Estimated by a model fitted to DFT

monoclinic Pt3Si(11-1)/hexagonal Zn(0001) | estimated r2SCAN+rVV10 | ideal work of separation 2.48 J m-2
I4/mmm NbPd3(101) on I4/mcm Co2B(110) | estimated r2SCAN+rVV10 | ideal work of separation 5.77 J m-2